Output of a DFT surrogate for possibly hypothetical materials:

Calculations on the (100) surface of SrCaN (F-43m, #216) with ML-DFT (r2SCAN) yield a surface energy of 0.4 J m⁻².
Calculations on the (100) surface of MnPtO4 (I41md) with ML-DFT (r2SCAN) yield a surface energy of 1.4 J m⁻².
Calculations on the (10-14) surface of Ba2PtAl6Bi4 (R-3m, #166) with ML-DFT (r2SCAN) yield a surface energy of 0.5 J m⁻².
With ML-DFT (r2SCAN), we obtain for the (001) surface of Ca3LaY2Ni12Pb12 (P4/mmm, #123) a surface energy of 0.6 J m⁻².
With ML-DFT (r2SCAN), we obtain for the (10-10) surface of CaSc6GaCu2Rh3 (P-62m, #189) a surface energy of 1.2 J m⁻².
Calculations on the (10-10) surface of Pd5Pb (P6/mmm, #191) with ML-DFT (r2SCAN) yield a surface energy of 1.3 J m⁻².
Calculations on the (310) surface of SrLaAlTiO6 (I-4, #82) with ML-DFT (r2SCAN) yield a surface energy of 1.4 J m⁻².
Calculations on the (010) surface of Ca3Mg8 (Immm, #71) with ML-DFT (r2SCAN) yield a surface energy of 0.7 J m⁻².
With ML-DFT (r2SCAN), we obtain for the (110) surface of Ga3Si3As3Se2S (Cmc21) a surface energy of 0.7 J m⁻².
Calculations on the (10-12) surface of RaTe (P-3m1) with ML-r2SCAN+rVV10 yield a surface energy of 0.4 J m⁻².
With ML-DFT (r2SCAN), we obtain for the (100) surface of Ga3W (Fm-3m, #225) a surface energy of 0.7 J m⁻².
Calculations on the (110) surface of Ga2FeNiMo3N2 (Pnma, #62) with ML-DFT (r2SCAN) yield a surface energy of 1.9 J m⁻².